# Output of a DFT surrogate for real and hypothetical materials (not simulated directly)

Calculations on Mn4Mg3 (I4/mmm) with ML-r²SCAN, quasi-harmonic to first order yield a mean linear thermal expansion at 300 K by r2SCAN of 17.4 10⁻⁶/K.
Calculations on the (010) Hf2FeGe4 surface (Cmcm) with ML-r²SCAN yield a surface energy of 1.25 J/m2.
With ML-r²SCAN, we obtain for YAl7In36Pd4Pt7 (P-1) a formation energy of -0.39 eV/atom.
Calculations on HgHf3O6 (P-3m1) with ML-r²SCAN+rVV10 yield a bulk modulus of 90 GPa.